Sr3LaNi10As2P12 in P4/mmm by ML-DFT-r2SCAN → heat of formation -0.77 eV/atom
RbSbBrF₃ in P1̄, no. 2, (001) facet, from the bulk band edges by ML-DFT-r2SCAN → valence band maximum below the vacuum level 6.65 eV
orthorhombic YCuS₂(100)/tetragonal PdSe(001) heterostructure by ML-r2SCAN+rVV10 with HSE06 band edges → valence-band edge of YCuS₂ above that of PdSe -0.43 eV
BiNa₂Se₄ in P4/nnc, no. 126, Hᵢ by ML-r2SCAN+rVV10 with HSE06 band edges (remark: further charges may be stable) → acceptor level (0/−) above E_v 0.93 eV
AlAs/AlGaAs (37.5% Al) heterostructure grown on AlP(110) by ML-HSE06+SOC (remark: this method failed a lab check) → conduction-band edge of Al₀.₃₇₅Ga₀.₆₂₅As above that of AlAs 0.37 eV
La₂SnO₄ in C2/c, no. 15, 300 K by ML-r2SCAN+rVV10 → k_L (no isotope scattering) 2.99 W/(m K)
amorphous Si66Mg18La16 oxynitride with 38% N by ML-DFT-r2SCAN (remark: a learned potential made the glass) → energy of formation -2.31 eV/atom
Sr₄HfZrO₈ in Cc, no. 9, Nb_{Hf} by ML-DD-RSH-CAM (remark: further charges may be stable) → donor level (+/0) above E_v 4.72 eV
Ba₄Sn₉Bi₄Pb₃ in Fm3̄m, no. 225 by ML-r2SCAN+rVV10 → heat of formation -0.40 eV/atom
Al₂Cd₃Se₃S₃ in P4/mnc, no. 128 by an ML model of an optimally tuned hybrid with spin-orbit coupling → predicted band gap 3.09 eV
InGaAs (81.25% In)/Al₀.₆₈₇₅Ga₀.₃₁₂₅As₀.₅Sb₀.₅ heterostructure grown on InP(001) by ML-HSE06+SOC (remark: this method failed a lab check) → valence-band edge of In₀.₈₁₂₅Ga₀.₁₈₇₅As above that of Al₀.₆₈₇₅Ga₀.₃₁₂₅As₀.₅Sb₀.₅ -0.01 eV
RuZn2Rh in P4/mmm, (111) surface by ML-DFT-r2SCAN → work function φ 4.80 eV